According to ML-r²SCAN with HSE06's shift, amorphous tantalum hafnium zirconium oxide (Hf/(Ta+Hf+Zr) = 0.3, Zr/(Ta+Hf+Zr) = 0.16) (remark: a learned potential made the glass; this method failed a lab check) has a predicted optical gap E$_{opt}$ from Tauc extrapolation of 4.79 eV. At the ML-r²SCAN with HSE06 band edges level, Sn on Sr's site in SrCa5O6 (C2/m) (in the growth that favours it most) (remark: further charges may be stable) shows a defect formation energy at mid-gap of 0.69 eV. According to ML-HSE06 + spin-orbit coupling, the interface of GaP with Hg$_{x}$Zn$_{1-x}$S (x = 0.25), pseudomorphic on Ge(110) (remark: this method failed a lab check) has a CBM of Hg$_{0.25}$Zn$_{0.75}$S relative to GaP of -0.55 eV. At the ML-r²SCAN+D3 level, amorphous Te20S80 (remark: a learned potential made the glass) shows a predicted bandgap energy with band tails omitted of 1.62 eV. At the ML-r²SCAN+rVV10 level, a-Hf–Sb–P–Se (27 at.% Hf, 17 at.% Sb, 16 at.% P and 40 at.% Se) (remark: a learned potential made the glass) shows a formation energy per atom of -0.86 eV/atom. At the ML-r²SCAN with hybrid band edges level, an a-Hf$_{0.7}$Al$_{0.3}$O$_{1.85}$ gate dielectric on 1L MoSe$_{2}$ (remark: a learned potential made the glass; this method failed a lab check) shows a conduction-band offset ΔE$_{c}$ (barrier for electrons) of 1.94 eV. According to ML-DFT-r2SCAN, LuTa3B24 (R3m) has an E$_{form}$ of -0.28 eV/atom. At the ML-r²SCAN+rVV10 level, a (11$\bar{1}$)-oriented Bi$_{2}$V surface (P2$_{1}$/m) shows a work function of 4.20 eV. At the ML-PBEsol+U level, Ba$_{2}$YbNbO$_{6}$ (barium ytterbium niobate) (Fm$\bar{3}$m) shows a high-frequency relative permittivity of 4.88. According to ML-DFT-PBEsol, LaW12 (I4/mmm) has a rigidity modulus of 105 GPa. At the ML-DFT-r2SCAN level, amorphous CaPd alloy (atomic ratio Ca:Pd = 80:20) (remark: a learned potential made the glass) shows a formation energy per atom of -0.18 eV/atom. According to ML-DFT-r2SCAN, Ag$_{5}$SbS$_{4}$Cl$_{2}$ (C2/m) has a high-frequency relative permittivity of 7.54. At the ML-DFT-r2SCAN level, a-Si–Te–S (52 at.% Si, 34 at.% Te and 14 at.% S) (remark: a learned potential made the glass) shows a static relative permittivity of 11.1. At the ML-DFT-r2SCAN level, Ga$_{4}$Zn$_{14}$ThHf$_{2}$Y (Cmce) shows a predicted band-gap energy of 0.00 eV. At the ML-r²SCAN with hybrid band edges level, an a-Si$_{0.6}$Zr$_{0.4}$O$_{1.71}$N$_{0.19}$ gate dielectric on Ge (remark: a learned potential made the glass; this method failed a lab check) shows a conduction-band offset ΔE$_{c}$ (barrier for electrons) of 2.99 eV. At the ML-DFT-r2SCAN level, ThZnAsN (Pmmn) shows a high-frequency dielectric constant ε$_{∞}$ (r2SCAN) of 11.5.